# A fitted model's guesses (not calculations)

We ran ML-HSE on Na2AlRhO4 (C2/m) and found that its electronic dielectric constant is 3.8.
We ran ML-r²SCAN+rVV10 and HSE06 on LiBiSnS4 (P4/nnc) and found that its electronic dielectric constant is 7.0.